Q: What does ML-DFT-r2SCAN give for the (03-1) surface of Co2Ag13 (P-1)?
A: The vacuum work function is 4.4 eV.